Estimated by a model fitted to DFT

compound & symmetry & case & functional & result \\
\hline
3C-SiC & - & interstitial I atom, q = -1 & ML-estimated r2SCAN & hopping barrier for long-range diffusion 1.46 eV \\
ZrO2 & P42/nmc & N substituting O and migrating via a O vacancy in charge state -1, tetragonal & estimated r2SCAN & energy barrier for diffusion (excluding formation) 2.3 eV \\
ZnS & - & interstitial Sn atoms with charge +2, zinc-blende & ML-predicted HSE06 & hopping barrier for long-range diffusion 1.11 eV \\